According to ML-r2SCAN, amorphous Sb84Sc13Ti3 oxide (remark: a learned potential made the glass) has a predicted Eg including tail states of 2.5 eV.